Crystal; Space group; Case; Functional; Remark; Result
Pr3Zn6Cr5As4P6; P2/m; -; ML-DFT-r2SCAN; -; shear modulus 50 GPa
CuNiZrSc; F-43m; -; ML-DFT-r2SCAN; -; plasma frequency 4.2 eV
amorphous Y₀.₄₁Hf₀.₃₈La₀.₂₁O₁.₆₉; -; -; ML-r2SCAN+rVV10; a learned potential made the glass; Young's modulus 114 GPa
Fe₃Y; Pmmn; (021) facet; ML-DFT-r2SCAN; -; work function 3.3 eV
Ba2CaSi2O5Br4; C2; -; ML-DFT-r2SCAN; -; energy of formation -2.8 eV/atom
a-Al₂O₃ with a crystalline W₃HfC₄ overlayer; -; -; ML-DFT-r2SCAN; "a learned potential made the glass; this method failed a lab check"; effective work function 4.0 eV
amorphous Sb32Si5Se63; -; -; ML-r2SCAN+rVV10; a learned potential made the glass; density 4.9 g/cm³
Cu (111)/Mo-ended MoB₂ (0001); -; -; ML-r2SCAN+rVV10; this method failed a lab check; work of separation 4.1 J/m²